Learned estimates of DFT results for real and hypothetical materials (not first-principles results).

Sc3Sb2S in Immm by ML-DFT (r2SCAN) -> predicted electronic band gap 0.0 eV
Sr9Y2O12 in Cmmm by ML-r2SCAN+rVV10 -> predicted electronic band gap 3.8 eV
Ti5NbZr6 in Immm by ML-DFT (r2SCAN) -> predicted electronic band gap 0.0 eV
Mg8Sc2Sb3Pt29 in P4/mmm by ML-DFT (r2SCAN) -> predicted electronic band gap 0.0 eV